Surrogate-model predictions

| Crystal | Theory | Remark | Work of separation [J/m2] |
|---|---|---|---|
| Na2PtO2(001) deposited on BeO(11-20) | ML-predicted r²SCAN+rVV10 | - | 0.56 |
| AgAlS2(103) deposited on rhombohedral BaTiO3(11-20) | ML-predicted r²SCAN+rVV10 | - | 1.22 |
| P63/mmc Hf3Al3C5(0001) on Fm-3m NiSi2(111) | ML-predicted r²SCAN+rVV10 | - | 2.73 |
| Mg(0001) deposited on Ca3WO6(010) | ML-predicted r²SCAN+rVV10 | this method failed a lab check: work of separation | 1.27 |
| ZrSi(111)–CuZn(110) interface | ML-predicted r²SCAN+rVV10 | this method has passed no lab check, and failed one on pairs that react | 2.68 |
| HfW2(100) deposited on SrTe(100) | ML-predicted r²SCAN+rVV10 | this method failed a lab check: work of separation | 1.37 |
| CuInSe2(110) deposited on InGaAs2(112) [zincblende (110)] | ML-predicted r²SCAN+rVV10 | - | 1.25 |
| PtGe(001) deposited on Sr2Si(001) | ML-predicted r²SCAN+rVV10 | this method failed a lab check: work of separation | 1.83 |
| tetragonal YSi2(001) deposited on TmAu(110) | ML-predicted r²SCAN+rVV10 | - | 2.38 |
| ReB2(11−20)–Na(110) interface | ML-predicted r²SCAN+rVV10 | this method has passed no lab check, and failed one on pairs that react | 1.83 |
| Ru4Si3(010) deposited on Bi2GeO5(100) | ML-predicted r²SCAN+rVV10 | this method failed a lab check: work of separation | 1.86 |
| HgIn(10-14) deposited on MnPd(101) | ML-predicted r²SCAN+rVV10 | - | 2.23 |
| MgB-terminated MgB2(10−14)–Mg(0001) interface | ML-predicted r²SCAN+rVV10 | this method has passed no lab check, and failed one on pairs that react | 1.73 |
| R3m NiS(11-20) on Fd-3m Si(110) | ML-predicted r²SCAN+rVV10 | this method failed a lab check: work of separation | 2.39 |
| Ti3AlC(100) deposited on Ag3PS4(100) | ML-predicted r²SCAN+rVV10 | this method failed a lab check: work of separation | 2.28 |
| RhSi(100) deposited on Ba2ZnN2(001) | ML-predicted r²SCAN+rVV10 | this method failed a lab check: work of separation | 1.17 |